Estimates, from a fitted model

Columns: ML-estimated thermal conductivity [W/(m K)]; ML-estimated formation enthalpy [eV/atom]; ML-estimated bulk modulus [GPa]
VPS4, 3.8, -0.64, 24.1
Na2CaGe, 1.6, -0.39, 29.9
Ta0.7268Nb0.0383Ge2, 13, -0.24, 148
cubic Cu3TaS3.89Se0.11 (P-43m, no. 215), 3.4, -0.71, 45.7
YPtSi, 16, -1.22, 142
GaSiS3, 2.8, -0.88, 36.5
Hf2Fe2Br3F21, 1.4, -2.36, 19.9
YbMg1.94Be0.06Bi2, 2.6, -0.59, 38.3
FeNa0.99Li0.01O2, 6.8, -1.81, 107
NaInGe3O8, 3.1, -1.99, 88
BeSnP2, 19, -0.28, 80
ScPd2Sn0.9Al0.1, 11, -0.92, 125
RbSm(WO4)2, 2.5, -2.70, 103
V2PdS6, 13, -0.75, 47.0
rhombohedral Li2LaTcO6 (R3, no. 146), 2.5, -2.40, 92
NiScO3, 6.0, -2.48, 196